Machine-learning estimates, not calculations

crystal, theory, remark, work of separation [J/m²]
Pa(110) (I4/mmm) on CuAl(11-2) (C2/m), ML-estimated r2SCAN+rVV10, -, 3.2
interface between Pt(001) and C-terminated antiperovskite-structured Ti3AlC(111), ML-estimated r2SCAN+rVV10, "this method has passed no lab check, and failed one on pairs that react", 5.5
ZnSiAs2(110) (I-42d) on RbCl(100) (Fm-3m), ML-estimated r2SCAN+rVV10, -, 0.2
Lu(0001) (P63/mmc) on TaSb2(001) (C2/m), ML-estimated r2SCAN+rVV10, -, 3
Ir3Si(001) (I4/mcm) on Ta3AlC2(0001) (P63/mmc), ML-estimated r2SCAN+rVV10, -, 6.8
TaIr3(110) (Pm-3m) on ZrN(100) (Fm-3m), ML-estimated r2SCAN+rVV10, -, 3.5
Cd(10-10) (P63/mmc) on Cu(110) (Fm-3m), ML-estimated r2SCAN+rVV10, -, 2.4
HoMg(110) (Pm-3m) on Ba3P2O8(0001) (R-3m), ML-estimated r2SCAN+rVV10, this method failed a lab check: work of separation, 0.7